Neural-network predictions for real and hypothetical materials (not first-principles results):

When 1L-MoTe2/Pt3Sn(111) is calculated with ML-r2SCAN+rVV10 with HSE06 band edges (remark: this method failed a lab check), the barrier height Φ_Bn is 0.7 eV.